Estimated by a model fitted to DFT

Q: What does ML-estimated HSE06 give for Ru_i with charge +1 in 3C-SiC?
A: The energy barrier for diffusion (excluding formation) is 2.23 eV.